Machine-learning estimates for real and hypothetical materials.

PdPtAlGa [F-43m], interstitial gallium diffusion, path: the easiest by ML-r²SCAN on a learned potential's paths -> E_m 0.3 eV
Mg14Ge17N32 [P1], interstitial nitrogen diffusion, ion charge: 2, path: the easiest by ML-HSE06 on a learned potential's paths -> E_m 1.3 eV
KSrP3O9 [P-6c2], potassium vacancy migration, ion charge: 1, path: the easiest by ML-HSE06 on a learned potential's paths -> E_m 0.9 eV
BaCuLaS3 [Cmcm], interstitial copper diffusion, ion charge: 1, path: the easiest by ML-HSE06 on a learned potential's paths -> E_m 0.5 eV
ordered SrCo2As1.5P0.5 [P-1], interstitial cobalt diffusion, path: the easiest by ML-r²SCAN on a learned potential's paths -> E_m 0.8 eV
Mg5Ag [P4/mmm], silver vacancy migration, path: the easiest by ML-r²SCAN on a learned potential's paths -> E_m 1.0 eV
GeNb2Se4 [P21/c], germanium vacancy migration, ion charge: 2, path: the easiest by ML-r²SCAN+rVV10 on a learned potential's paths -> E_m 1.1 eV
MnCuAgTe7 [P1], tellurium vacancy migration, path: the easiest by ML-r²SCAN on a learned potential's paths -> E_m 0.6 eV
Fe2RhB2 [P4/mbm], interstitial boron diffusion, path: the easiest by ML-r²SCAN on a learned potential's paths -> E_m 1.0 eV
InB2As3 [F-43m], arsenic vacancy migration, ion charge: -3, path: the easiest by ML-r²SCAN on a learned potential's paths -> E_m 1.8 eV
Al9In2BSb12 [Fmm2], aluminum vacancy migration, ion charge: 3, path: the easiest by ML-HSE06 on a learned potential's paths -> E_m 1.6 eV
V2C [P-3m1], vanadium vacancy migration, path: the easiest by ML-r²SCAN on a learned potential's paths -> E_m 2.2 eV
Ba5Ru2O9Cl2 [P63/mmc], Ba migration by the interstitial mechanism, charge: 1, path: the easiest by ML-r²SCAN on a learned potential's paths -> E_m 0.7 eV
SmMnSi2 [Cmcm], interstitial manganese diffusion, path: the easiest by ML-r²SCAN on a learned potential's paths -> E_m 0.8 eV
PrB12 [Fm-3m], boron vacancy migration, path: the easiest by ML-r²SCAN on a learned potential's paths -> E_m 2.0 eV
PbV(PO4)2 [C2/m], Pb migration by the vacancy mechanism, charge: 2, path: the easiest by ML-r²SCAN on a learned potential's paths -> E_m 2.0 eV
Zn4S3Se [P-43m], Zn migration by the interstitial mechanism, charge: 2, path: the easiest by ML-r²SCAN+rVV10 on a learned potential's paths -> E_m 0.6 eV
Mg18Si17Ni3Ir [Amm2], interstitial magnesium diffusion, path: the easiest by ML-r²SCAN on a learned potential's paths -> E_m 0.4 eV
CuBe2AlO4 [R-3m], oxygen vacancy migration, ion charge: 2, path: the easiest by ML-r²SCAN+U on a learned potential's paths -> E_m 2.6 eV
CaBi2Se4 [Pm], interstitial selenium diffusion, path: the easiest by ML-r²SCAN+rVV10 on a learned potential's paths -> E_m 0.4 eV
Ag6Au5Sb [Immm], Ag migration by the vacancy mechanism, path: the easiest by ML-r²SCAN on a learned potential's paths -> E_m 0.5 eV
Sr3Bi(CN2)2F5 [Cm], fluorine vacancy migration, ion charge: -1, path: the easiest by ML-r²SCAN on a learned potential's paths -> E_m 0.6 eV
CdS [F-43m], interstitial cadmium diffusion, ion charge: 2, path: the easiest by ML-r²SCAN+rVV10 on a learned potential's paths -> E_m 0.6 eV
Ti [Fm-3m], Ti migration by the vacancy mechanism, path: the easiest by ML-r²SCAN on a learned potential's paths -> E_m 0.5 eV